A fitted model's guesses for possibly hypothetical materials (not simulated directly):

We ran ML-r2SCAN+U on the (110) face of O6 Rh2 W1 (P4_2/mnm, #136) (from the bulk band edges) and found that its IP is 6.3 eV.

When BeMo in contact with a-ZrO2 is calculated with ML-r2SCAN (remark: a learned potential made the glass; this method failed a lab check), the eWF is 3.9 eV.

When a H_{i} center in Cs1 Sm1 Te2 (P6_3/mmc, #194) is calculated with an ML model of the study of a defect (r2SCAN+rVV10, against HSE06's band edges) (remark: further charges may be stable), the ΔH_f of the defect at E_F = E_VBM + E_g/2 in its most favorable growth limit is 1.8 eV.

We ran ML-r2SCAN+rVV10 on amorphous Si0.71Sr0.13B0.09Al0.07O1.79 (remark: a learned potential made the glass) and found that its Young modulus is 60 GPa.

We ran ML-r2SCAN on Si(100) covered by VNi2, with Se segregation and found that its specific interface energy γ_i is 0.1 J m⁻².

When Co3 Y2 (Cmce, #64) is calculated with ML-r2SCAN, the formation energy per atom is -0.1 eV per atom.

When an InSb0.0625As0.9375/AlSb0.875As0.125 heterostructure on InP(001) is calculated with ML-HSE06+SOC (remark: this method failed a lab check), the hole barrier from InAs0.9375Sb0.0625 into AlAs0.125Sb0.875 is -0.1 eV.

We ran ML-r2SCAN+U on C1 Fe2 O4 (Pnma, #62) (remark: without LO-TO splitting) and found that its ω_max(Γ) is 1416 cm^-1.